Estimated by a model fitted to DFT

- wurtzite AlN, Y_Al-Zn_Al complex: ML-estimated HSE06 binding energy with the Fermi level at mid-gap 0.05 eV